Crystal & Space group & Functional & E_coh [eV atom⁻¹] \\
\hline
La₂TiPd₄Sb₃ & P-4m2, no. 115 & ML-r2SCAN meta-GGA & 4.61 \\
W₇Nb & R-3m, no. 166 & ML-r2SCAN meta-GGA & 7.80 \\